Calculated results with some random noise added

[approximate HSE06] wurtzite GaN, nearest-neighbor pair of the nitrogen vacancy and boron at a gallium site: energy lowering upon pairing, B_Ga(0) + v_N(+3) → B_Ga–v_N(+3) = 1.24 eV
[approximate HSE06] 4H-SiC, nearest-neighbor pair of a P_Si substitution and O at a C site: binding energy for O_C(+1) + P_Si(+1) → O_C–P_Si(+2) = -0.38 eV
[approximate HSE06] monoclinic ZrO2, Ca on Zr's site next to Y on Zr's site: reaction energy gain for Ca_Zr(-2) + Y_Zr(-1) → Ca_Zr–Y_Zr(-3) = -0.05 eV
[approximate HSE06] c-Si, S on Si's site next to interstitial F: binding energy (Fermi level at the conduction band's bottom) = 1.88 eV
[approximate HSE06] HfO2 [Pca21], Zr occupying one Hf site and Ti at a site normally held by Hf side by side: binding energy for E_F pinned at the conduction band's bottom = -0.3 eV